Estimates for ideal, clean interfaces

[ML-predicted r²SCAN+rVV10] cubic TbHg(111)/ε-Ni₃N(0001) interface: separation work = 3.6 J/m^2
[ML-predicted r²SCAN+rVV10] cobalt aluminide (110)–N-terminated tantalum nitride (101̄2) (tungsten carbide structure) interface (remark: this method has passed no lab check, and failed one on pairs that react): ideal work of separation (W_sep) = 2.4 J/m^2
[ML-predicted r²SCAN+rVV10] trigonal dititanium oxide (0001)/D019 trititanium aluminide (202̄1) interface: separation work = 4.4 J/m^2
[ML-predicted r²SCAN+rVV10] Y(0001) on SiO2(001) (α-cristobalite structure) (remark: this method failed a lab check: a work of adhesion's change between two substrates): ideal work of separation (W_sep) = 3.2 J/m^2
[ML-predicted r²SCAN+rVV10] cubic rhodium silicide (110)/hexagonal cobalt(0001) interface: separation work = 3.7 J/m^2
[ML-predicted r²SCAN+rVV10] titanium disilicide (010) (Cmcm)/cubic thorium mononitride (100) interface: separation work = 3.6 J/m^2
[ML-predicted r²SCAN+rVV10] P21/m NbSe3(001) on C2/m Ni3Sn4(20-1): separation work = 0.9 J/m^2
[ML-predicted r²SCAN+rVV10] I41/amd Sn(110) on Fm-3m LaSe(100): separation work = 1.2 J/m^2
[ML-predicted r²SCAN+rVV10] MgCu2-type ZrW₂(110)/tetragonal NiSi₃P₄(102) interface (remark: this method failed a lab check: work of separation): separation work = 4.1 J/m^2
[ML-predicted r²SCAN+rVV10] hexagonal chromium aluminum carbide (0001)/titanium disilicide (010) (Fddd) interface: separation work = 4.8 J/m^2
[ML-predicted r²SCAN+rVV10] tetragonal bismuth oxyfluoride (001)/orthorhombic calcium titanate (010) interface: separation work = 1.5 J/m^2
[ML-predicted r²SCAN+rVV10] hexagonal aluminum diboride (101̄2)/Cu3Au-type VIr₃(100) interface: separation work = 4.8 J/m^2